Approximate values: calculated results with some random noise added.

Q: What is the approximate HSE metastable transition level below conduction band (+1/0) for the vacancy–hydrogen complex (V(N)–Hᵢ) in disilicon dinitride oxide (Si₂N₂O) (Cmc2₁) (remark: v_N–H_i(0) can rearrange into a lower defect; v_N–H_i can rearrange into a lower defect)? A: about 5.6 eV.
Approximate r²SCAN puts the lowest energy found relative to the nearest pair (charge -2, 3.74 Å apart) for the carbon–cadmium complex (CN–CdGa) in gallium(III) nitride (GaN) at -0.52 eV.
When a SnSe₂/HfNCl heterobilayer (remark: this method failed a lab check: barrier for holes) is treated with approximate r²SCAN+rVV10 with HSE06 band edges, the hole barrier from the lower sheet into the upper is -0.85 eV.
The value we adopt for the approximate r²SCAN shift of the band offsets (In0.25Ga0.75As less GaAs) of interfacial B occupying Ga or In lattice sites in the In₀.₂₅Ga₀.₇₅As/GaAs(001) heterostructure (1.56 × 10¹⁴ atoms per square centimeter) is about -0.01 eV.
We report the approximate r²SCAN segregation energy (from the interior of Si) for Pb_Si at the GaP/Si(001) heterointerface (1.69 × 10¹⁴ atoms per square centimeter) as about -0.11 eV.
Note on a largely disordered Pt₃La gate on amorphous Al₂O₃, with 4.5 interfacial O atoms per nm² (remark: a learned potential made the glass): unrelaxed work of separation with approximate r²SCAN is 2.7 J/m².
The approximate r²SCAN number for the segregation energy at the deepest site of Br solute in Ta at 650 K is about -2.50 eV.
Modelling CaZrO3/KTaO3 on NdScO3(001) (remark: this method failed a lab check: barrier for electrons) with approximate dielectric-dependent hybrid + spin-orbit coupling, one finds that the electron barrier from the first layer into the second is -2.01 eV.
